Surrogate-model predictions

When a complex of a Lu_C substitution and O at a C site in diamond is calculated with ML-HSE06 (remark: shallow levels aren't counted), the thermodynamic +1/0 level above the valence band is 1.73 eV.